Estimated by a model fitted to DFT

HfO2 (P21/c), In on interstitial sites carrying total charge +1, monoclinic
functional: ML-HSE06
migration barrier: 2.19 eV

α-quartz SiO2, Li_i interstitial next to interstitial N
functional: estimated HSE06
binding energy of the complex formed via Li_i(-1) + N_i(-1) → Li_i–N_i(-2): 0.13 eV